Estimates, from a fitted model

For each compound: ML-estimated Debye temperature [K]; ML-estimated modulus of compression [GPa]
WSi1.26O0.8 = 450 230
Au2Pd = 210 170
Cr2Mg2Pd3O5 = 400 150
La2SiAu2 = 200 80
AlSb2 = 250 50
Tl(RuSe)2 = 180 56
Ag3Zn2AsO6 = 280 100
Be4N3 = 1300 220
Mo0.4Ti0.6 = 360 160
CuPt2Ge2C = 260 160
DyZn2MoPdW2 = 300 160
MgSnPt2 = 230 160
orthorhombic SrSb4 (No. 63) = 170 34
MgGa2Rh = 320 100
Sr2Cr3(PS)2 = 340 70
LaCu0.4Se0.04Te1.96 = 210 54
CuGeBiO = 180 54
Ni0.78Co0.22S2 = 430 90
CdCu4Sn = 290 100
Sn0.85Pb0.15 = 170 48
Zn8Ni5 = 380 120
TbMg2Si2 = 420 68
TiZnAs2Pd2 (F-43m) = 250 120
IrGeO4 = 500 270
LiCeSb2 = 220 52
Be0.95Pd0.05F2 (P3121) = 430 22
Pd0.7Ta0.3 = 330 220
BaCo2Si9 = 510 110
In2Rh15Se15 = 270 130
SmNi2Si2Ir = 370 160
Li3Zn1.4Ni0.6SbO6 = 540 120
Gd2YCu2Te2O4 = 260 80